Values estimated by a neural network for possibly hypothetical materials (not first-principles results)

Within ML-r²SCAN, the Al₂GeO₅(112) surface (I4₁/amd) is found to have a surface energy γ of 1.42 J m-2. amorphous (MgO)₀.₆₆(TiO₂)₀.₃₄ was studied in an ML model of a learned potential, where its ρ_mass equals 3.65 g/cm3. Within ML-r²SCAN, KNa₅O₆ (Amm2) (temperature: 300) is found to have a mean κ_lat at room temperature with no phonon–isotope scattering (r2SCAN phonon BTE) of 2.47 W m⁻¹ K⁻¹. Within ML-r²SCAN, the FKOPb(100) surface (F4̄3m) is found to have an E_vac − E_VBM of 4.20 eV.